Predictions of a model fitted to DFT for known or invented materials

Calculations on the orthorhombic Ti₄AlN₂ (001) surface in Cmcm with an ML model of the study of adsorption in HSE06+D4 (starting from r2SCAN's structures) yield a H adsorption energy (HSE06+D4) of -1.47 eV.

Calculations on the cubic La₁₂Rh₆In (211) surface in Im3̄ with an ML model of the study of adsorption in HSE06 (starting from r2SCAN+rVV10's structures) yield a HSE06 adsorption energy of S of -3.53 eV.

Calculations on the (103) surface of Ce2PaS6 in Immm with ML-RPBE yield a DFT-RPBE OH adsorption energy of -0.07 eV.

With ML-r2SCAN meta-GGA, we obtain for the (30-31) surface of MoNiAs2 in P63/mmc a r2SCAN-calculated hydrogen adsorption energy ΔE_H of -0.56 eV.